Estimates, from a fitted model

# ML-estimated shear modulus G [GPa]; ML-estimated Debye temperature [K]
CuLi2F4 | 30.2, 456
BaIn2Te4 | 13.5, 152
Zr0.1Ti0.9B1.97 | 254, 1151
Se3Rh2O12 | 36.9, 360
ZnFe2P2H2O10 | 49.7, 526
Yb2ZnO4 | 59, 388
Ti0.8Ta0.2 | 30.5, 228
Al2Si3Zn3O12 | 88, 675
HMo2 | 102, 461
Sr0.01Ca0.99O | 80, 639
CdPd3Se4 | 24.2, 209
MgSb | 23.4, 248
Li2EuGe (Pmmn) | 24.8, 277
ScNiIn (Pnma) | 39.8, 300
Rb7O | 1.27, 72.1